Surrogate-model predictions

cubic CoSi(100)/trigonal Ag<sub>2</sub>F(01-11) was studied in ML-predicted r2SCAN+rVV10, where its interface separation energy equals 2 J/m^2.
cubic IrP<sub>3</sub>(100)/cubic PbTiO<sub>3</sub>(100) was studied in ML-predicted r2SCAN+rVV10, where its interface separation energy equals 0.9 J/m^2.